These calculated values have been blurred a little, so none is exact

crystal	space group	system	theory	remark	result
β-Ga2O3	C2/m	Li on Ga's site next to interstitial H	approximate DFT-HSE06	-	binding energy (positive if they attract) (Li_Ga(0) + H_i(+1) → Li_Ga–H_i(+1)) 0.55 eV
bixbyite yttrium(III) oxide	-	Hf substitutional on Y paired with a H interstitial	approximate DFT-HSE06	-	binding energy (positive if they attract) (Fermi level at the host's own trapped hole's level) -0.4 eV
anatase (titania)	-	Mg substitutional on Ti paired with a N substitutional on O	approximate DFT-HSE06	-	binding energy (positive if they attract) (Mg_Ti(-2) + N_O(-1) → Mg_Ti–N_O(-3)) -0.52 eV
monoclinic hafnium dioxide	P21/c	La substitutional on Hf paired with a N substitutional on O	approximate DFT-HSE06	-	binding energy (positive if they attract) (La_Hf(-1) + N_O(-1) → La_Hf–N_O(-2)) -0.37 eV
wurtzite gallium(III) nitride	-	B substitutional on Ga paired with a Ga vacancy	approximate DFT-HSE06	B_Ga–v_Ga can rearrange into a lower defect	binding energy (positive if they attract) (B_Ga(0) + v_Ga(+1) → B_Ga–v_Ga(+1)) 0.57 eV
ordered Hf0.5Zr0.5O2	Pc	C substitutional on O paired with a Ti substitutional on Hf, long-range-ordered alloy	approximate DFT-HSE06	the host may rearrange around C_O–Ti_Hf(+6); C_O–Ti_Hf(+6) may not be converged; the host may rearrange around C_O(+6); C_O(+6) may not be converged	binding energy (positive if they attract) (C_O(+6) + Ti_Hf(0) → C_O–Ti_Hf(+6)) 0.92 eV
hafnium orthosilicate	I41/amd	O vacancy paired with a H interstitial	approximate DFT-HSE06	-	binding energy (positive if they attract) (v_O(0) + H_i(-1) → v_O–H_i(-1)) 0.58 eV
monoclinic zirconium oxide	-	Hf substitutional on Zr paired with a F interstitial	approximate DFT-HSE06	Hf_Zr–F_i can rearrange into a lower defect; the host may rearrange around F_i(0); F_i can rearrange into a lower defect	binding energy (positive if they attract) (Hf_Zr(0) + F_i(0) → Hf_Zr–F_i(0)) 0.11 eV
zinc-blende GaP	F-43m	Cd on Ga's site next to a vacancy of P	approximate DFT-HSE06	v_P can rearrange into a lower defect	binding energy (positive if they attract) (between neutral defects) 2.4 eV
4H-silicon carbide	-	Cl substitutional on C paired with a Mg substitutional on Si	approximate DFT-HSE06	-	binding energy (positive if they attract) (Fermi level at mid-gap) 3.75 eV
periclase (magnesia)	-	B substitutional on Mg paired with a B substitutional on Mg	approximate DFT-HSE06	-	binding energy (positive if they attract) (B_Mg(0) + B_Mg(0) → B_Mg–B_Mg(0)) 4.53 eV
cubic aluminum arsenide	-	C substitutional on As paired with an As vacancy	approximate DFT-HSE06	-	binding energy (positive if they attract) (C_As(-1) + v_As(+1) → C_As–v_As(0)) 0.64 eV
wurtzite aluminum nitride	P63mc	Ti substitutional on Al paired with a H interstitial	approximate DFT-HSE06	-	binding energy (positive if they attract) (Ti_Al(+1) + H_i(+1) → Ti_Al–H_i(+2)) -0.47 eV
wurtzite beryllia	-	F substitutional on O paired with an O vacancy	approximate DFT-HSE06	-	binding energy (positive if they attract) (F_O(0) + v_O(0) → F_O–v_O(0)) 1.56 eV
α-calcium fluoride	-	La substitutional on Ca paired with interstitial F	approximate DFT-HSE06	-	binding energy (positive if they attract) (La_Ca(+1) + F_i(-1) → La_Ca–F_i(0)) 1.01 eV
diamond cubic silicon	Fd-3m	substitutional Pt paired with substitutional Te	approximate DFT-HSE06	-	binding energy (positive if they attract) (Fermi level at the conduction band's bottom) 1.38 eV